Within ML-r2SCAN+U+rVV10 shifted to the HSE06 gap, CdCl4Zn (space group R-3m) is found to have an ideal solar conversion efficiency of a 0.5 micron thick PV cell without phonon-assisted absorption of 0.0 %. AsK2O8P2 (space group P4bm) was studied in ML-r2SCAN+U shifted to the HSE06 gap, where its ideal solar conversion efficiency of a 0.5 micron thick PV cell without phonon-assisted absorption equals 0.3 %.